Estimated by a model fitted to DFT

crystal; system; method; remark; (2+/0) defect level below the bottom of the conduction band [eV]
alpha-quartz SiO₂; Kᵢ–Kᵢ complex; surrogate HSE; shallow levels aren't counted; 2.73